# Values estimated by a neural network for known or invented materials

Compound, Theory, Remark, Work of separation [J/m²]
Ce (111) bonded to MoB (112), ML-r2SCAN+rVV10, this method failed a lab check, 3.55
W (110) bonded to TaC (001), ML-r2SCAN+rVV10, this method failed a lab check, 4.01
K (110) bonded to LaAlO3 (10−10), ML-r2SCAN+rVV10, this method failed a lab check, 0.50
La (111) bonded to YF3 (010), ML-r2SCAN+rVV10, this method failed a lab check, 0.70